# Values estimated by a neural network for materials that may not exist

Sc2O3–SiO2–SrO–TiO2 glass (29 mol% Sc2O3, 41.3 mol% SiO2, 19.4 mol% SrO, 10.3 mol% TiO2) was studied in ML-DFT (r2SCAN) (remark: a learned potential made the glass), where its estimated band gap including tail states equals 3.66 eV.
Ga10Sb24Te55S11 glass (at.%) was studied in ML-r2SCAN+D3 (remark: a learned potential made the glass), where its estimated band gap excluding tail states equals 1.06 eV.